Machine-learning estimates, not calculations

{"compound": "cubic Pd3Sn(100)/cubic LiZn(100)", "method": "ML-r²SCAN+rVV10", "work of separation [J/m^2]": 3.12}
{"compound": "I4/mcm Hf2Si(101) on P6/mmm HfB2(0001)", "method": "ML-r²SCAN+rVV10", "work of separation [J/m^2]": 4.62}
{"compound": "body-centered cubic Ra(100)/tetragonal Ba4Sb2O(001)", "method": "ML-r²SCAN+rVV10", "remark": "this method failed a lab check: work of separation", "work of separation [J/m^2]": 0.66}
{"compound": "YVO4(100) (zircon structure) covered by Mg(0001)", "method": "ML-r²SCAN+rVV10", "remark": "this method failed a lab check: a work of adhesion's change between two substrates", "work of separation [J/m^2]": 0.75}